Estimates from a network trained on simulations for materials that may not exist (not first-principles results):

Task: estimate the ML-r2SCAN shifted to the HSE06 gap result for monoclinic Y2SiO5 (C2/c).
Answer: birefringence (λ = 589 nm) 0.024

Task: estimate the ML-r2SCAN+rVV10 result for C7H6BNO2 (P21/c).
Answer: theoretical density 1.5 g cm⁻³